Learned estimates of DFT results for real and hypothetical materials

O migration by the vacancy mechanism in GeO2 (space group P42/mnm) (charge: -2, path: the easiest) was studied in ML-HSE06 on a learned potential's paths, where its migration energy barrier equals 1.7 eV.
Within ML-DD-r2SCANH with spin-orbit coupling, Al<sub>2</sub>SiTe (space group P-3m1) is found to have an estimated band gap of 1.1 eV.
Within ML-r2SCAN+rVV10, a Co (0001) coating on fluorite-structured CaF<sub>2</sub> (111) (remark: this method failed a lab check) is found to have a work of separation (WoS) of 0.5 J/m².
CsDySe2 (space group R-3m) was studied in ML-HSE06 (remark: 4f levels left out), where its estimated band gap equals 2.6 eV.
Within ML-r2SCAN+rVV10, Li<sub>3</sub>NbO<sub>4</sub> (110) covered by AlP (110) (remark: this method failed a lab check) is found to have a work of interfacial separation of 0.8 J/m².
BaSmLiS<sub>3</sub> (space group Cmcm) was studied in ML-r2SCAN (remark: without LO-TO splitting), where its highest optical phonon frequency at Γ equals 397 cm-1.
Within ML-r2SCAN+rVV10 with HSE06 band edges, a Ca<sub>3</sub>VN<sub>3</sub> (001)/hexagonal CdS (10-10) stack, coincidence cell 3 is found to have a VBO (Ca<sub>3</sub>VN<sub>3</sub> relative to CdS) of 1.3 eV.
C<sub>20</sub>H<sub>30</sub>Cl<sub>2</sub>O<sub>2</sub>As<sub>2</sub>Pt (space group P-1) was studied in ML-HSE06, where its estimated band gap equals 4.0 eV.
Within ML-r2SCAN+rVV10 with HSE06 band edges, the TiSb<sub>2</sub> (101)/InSe (0001) (P-6m2) interface (remark: this method failed a lab check) is found to have a Schottky barrier Φ<sub>n</sub> of -0.1 eV.
a Sn (100) coating on lithium niobate-structured LiTaO<sub>3</sub> (11−20) was studied in ML-r2SCAN+rVV10 with HSE06 band edges, where its Schottky barrier Φ<sub>n</sub> equals 1.0 eV.
Within ML-HSE06+SOC, the interface of GaAs<sub>1−x</sub>Sb<sub>x</sub> (x = 0.8125) with In<sub>x</sub>Ga<sub>1−x</sub>P (x = 0.4375) (substrate: In<sub>0.375</sub>Al<sub>0.625</sub>As(001)) (remark: this method failed a lab check) is found to have a CBO (In<sub>0.4375</sub>Ga<sub>0.5625</sub>P relative to GaAs<sub>0.1875</sub>Sb<sub>0.8125</sub>) of -0.2 eV.
Within ML-r2SCAN+rVV10, a neutral P vacancy in InAl<sub>2</sub>P<sub>3</sub> (space group Imm2) (phosphorus chemical potential at its upper limit) is found to have a formation energy of 3.9 eV.
1L ZrNCl contacted by HfTe<sub>2</sub> was studied in ML-r2SCAN+rVV10, where its unrelaxed work of adhesion equals 0.2 J/m².
Within ML-HSE06, Ca<sub>2</sub>BiTaO<sub>6</sub> (space group F-43m) is found to have an ε<sub>∞</sub> of 4.2.
Zr<sub>4</sub>GeC<sub>2</sub> (space group Cmcm) was studied in ML-r2SCAN, where its bulk resistivity at room temperature equals 39 uOhm cm.
Within ML-r2SCAN, amorphous SiO<sub>2</sub>/HfO<sub>2</sub> with a mixed-oxide dipole layer (75% Be, 25% W) (remark: a learned potential made the glass; this method failed a lab check; the HfO2 is largely crystalline) is found to have a shift in threshold voltage of 0.10 V.
In0.6875Al0.0625Ga0.25As/GaSb on GaSb(001) was studied in ML-HSE06+SOC (remark: this method failed a lab check), where its CBO (GaSb relative to In<sub>0.6875</sub>Al<sub>0.0625</sub>Ga<sub>0.25</sub>As) equals 0.8 eV.
the (11-20) ScGaP<sub>2</sub> surface (space group R-3m) was studied in ML-r2SCAN, where its electron work function equals 4.5 eV.
Ti3Ca on amorphous Al2O3 was studied in ML-r2SCAN (remark: a learned potential made the glass; this method failed a lab check), where its effective work function equals 3.2 eV.
Within ML-r2SCAN+rVV10, amorphous Al<sub>2</sub>O<sub>3</sub>-ZnO-HfO<sub>2</sub> (molar ratio 35.1:37.8:27) (remark: a learned potential made the glass) is found to have a Young modulus of 132 GPa.
the interface of BaHf<sub>x</sub>Ti<sub>1−x</sub>O<sub>3</sub> (x = 0.75) with Ba<sub>x</sub>Pb<sub>1−x</sub>SnO<sub>3</sub> (x = 0.5) (substrate: Ba<sub>0.5</sub>Pb<sub>0.5</sub>Hf<sub>0.25</sub>Sn<sub>0.75</sub>O<sub>3</sub>(001)) was studied in an ML model of a dielectric-dependent hybrid+SOC (remark: this method failed a lab check), where its VBO (BaHf<sub>0.75</sub>Ti<sub>0.25</sub>O<sub>3</sub> relative to Ba<sub>0.5</sub>Pb<sub>0.5</sub>SnO<sub>3</sub>) equals -0.1 eV.
Hf<sub>3</sub>MnRh<sub>2</sub> (space group P4/mmm) was studied in ML-r2SCAN, where its plasma frequency ω<sub>p</sub> equals 4.4 eV.
An In-on-Si substitution in LiSi<sub>2</sub>N<sub>3</sub> (space group Cmc2<sub>1</sub>) was studied in ML-HSE06 (remark: further charges may be stable), where its (0/-) acceptor level above the valence band equals 1.0 eV.
Within ML-HSE06, an Y-on-Ag antisite in BaYAgSe<sub>3</sub> (space group Cmcm) (remark: further charges may be stable) is found to have a (+/0) donor level above the valence band of 2.0 eV.
amorphous SiO<sub>2</sub>/HfO<sub>2</sub> with a mixed-oxide dipole layer (75% W, 25% In) was studied in ML-r2SCAN (remark: a learned potential made the glass; this method failed a lab check; the HfO2 is largely crystalline), where its shift in threshold voltage equals -0.21 V.
MgTiNi<sub>4</sub> (space group F-43m) was studied in ML-r2SCAN, where its ΔE<sub>f</sub> equals -0.3 eV atom⁻¹.
Within ML-r2SCAN with HSE06's shift, amorphous Ge<sub>74</sub>In<sub>13</sub>Mo<sub>13</sub> (remark: a learned potential made the glass; this method failed a lab check) is found to have an estimated Tauc gap energy E<sub>T</sub> of 0.8 eV.
Within ML-r2SCAN, B<sub>3</sub>RhO<sub>7</sub> (space group Amm2) (T = 300 K) is found to have a lattice thermal conductivity without isotope scattering of 29 W m-1 K-1.
Within ML-r2SCAN+rVV10, Cs3SbSe4·H2O (space group P21/c) is found to have an effective hole mass of 7 m0.
Within ML-HSE06+SOC, the interface of GaAs<sub>1−x</sub>Sb<sub>x</sub> (x = 0.4375) with In<sub>x</sub>Ga<sub>1−x</sub>As (x = 0.3125) (substrate: InP(001)) (remark: this method failed a lab check) is found to have a CBO (In<sub>0.3125</sub>Ga<sub>0.6875</sub>As relative to GaAs<sub>0.5625</sub>Sb<sub>0.4375</sub>) of -0.4 eV.
P on S's site in PbMgGeS4 (space group I-4) was studied in ML-r2SCAN+rVV10 with HSE06 band edges (remark: further charges may be stable), where its (+/0) donor level above the valence band equals 0.9 eV.
Within ML-DD-RSH-CAM, a P vacancy in chalcopyrite MgSnP<sub>2</sub> (remark: further charges may be stable) is found to have a (0/-) acceptor level above the valence band of 1.4 eV.